Machine-learning estimates, not calculations

## tetragonal YSi$_2$ (001)/cubic RbGeI$_3$ (110) junction
estimated r2SCAN+rVV10 results
remark: this method failed a lab check: work of separation
interfacial work of separation: 0.31 J/m²